Calculated results with some random noise added

approximate HSE06 predicts that the P_Si-S_O complex in α-quartz SiO2 has a transition level for +2/+1 relative to the VBM of 0.02 eV.
approximate HSE06 predicts that a C vacancy beside Si substituting for C in 4H-SiC (remark: Si_C–v_C can rearrange into a lower defect) has a neutral-state association energy of 1.63 eV.